These calculated values have been blurred a little, so none is exact.

Approximate DFT-HSE06 puts the binding energy E_b (> 0 is attractive) for neutral pair from neutral constituents for As on Si's site next to As on Si's site in zinc-blende SiGe (F-43m, an ordered alloy) (remark: As_Si–As_Si can rearrange into a lower defect) at about -0.43 eV.
The approximate DFT-HSE06 prediction for the energy of segregation from the germanium interior to the interface of the O interstitial at the interface between Ge and the Si(001) substrate (1.69×10¹⁴ per cm²) (remark: a nearly equal site gives another shift) is -1.7 eV.
The conduction band step from Hg0.0625Zn0.5Cd0.4375Se to MgS0.5Se0.5 for a Hg0.0625Zn0.5Cd0.4375Se/MgSe0.5S0.5 heterostructure (substrate: GaAs(110)), according to approximate HSE06+SOC, is about 0.9 eV.
Approximate DFT-HSE06 | the Al-Ga pair (Al_{Ga}–Ga_{i}) in monoclinic gallium oxide | binding energy E_b (> 0 is attractive) for neutral pair from neutral constituents | -0.2 eV
The short answer is that the approximate DFT-HSE06 binding energy E_b (> 0 is attractive) for neutral pair from neutral constituents for As on Si's site next to F on O's site in alpha-quartz SiO2 (P3221) (remark: the host may rearrange around F_O(0)) is about 5.0 eV.
The predicted work of separation per unit area for TiSi2 (010) (Cmcm) on top of cubic PbS (110) (remark: this method failed a lab check: work of separation), using approximate r2SCAN+rVV10, is 1.6 J/m².
For the interface of Ge on Si0.25Ge0.75(001) (remark: the alloy is an ordered stand-in), the valence band step from Si0.25Ge0.75 to Ge at the approximate DFT-r2SCAN level of theory is about 0.26 eV.
Applied to Cl-doped Ni at 750 K, approximate DFT-r2SCAN gives the E_seg,min as -1.4 eV.
The approximate DFT-HSE06 partition energy in In0.5Al0.5P relative to In0.5Ga0.5P for interstitial Cu at the In0.5Al0.5P/In0.5Ga0.5P(001) interface (1.55×10¹⁴ per cm²) is about -0.1 eV.
[approximate DFT-r2SCAN] The upper limit on E_mig for (0 1 0) in-plane diffusion for Sc migration by the vacancy mechanism in HfO2 (Pca21, polar orthorhombic, on Hf's site, paired with a vacancy of Hf, charge -5) (remark: The guest and the vacancy have formal charges of one sign, so they may repel, and be kept together only by the definition; The r2SCAN search in 96 sites also met a path whose top is at only about 2.2 eV) is about 3.03 eV.
Within approximate r2SCAN+rVV10, the interface separation energy for Ni (001) on a ZnO (11−20) substrate (remark: this method failed a lab check: a work of adhesion's change between two substrates) comes to 1.31 J/m².
In the case of WSeS on GaSe (remark: this method failed a lab check: barrier for holes), the valence band step from WSeS to GaSe from approximate r2SCAN+rVV10 with HSE06 band edges is about -0.7 eV.
Applied to migration of the Au_{Ag}–V_{Ag} pair in Ag (silver) (Fm-3m, No. 225, fcc), approximate DFT-r2SCAN gives the E_f^vac as about 0.8 eV.
Within approximate r2SCAN+rVV10 with HSE06 band edges, the conduction band step from ZnSiAs2 to Mg2Si for Fm-3m Mg2Si(110) on I-42d ZnSiAs2(110) comes to about -0.51 eV.
In the approximate DFT-HSE06 description of Pd interstitial migration in Al2O3 (alumina) (C2/m, No. 12, θ-phase, neutral), the migration barrier E_m in the [0 1 0] direction is 0.24 eV.
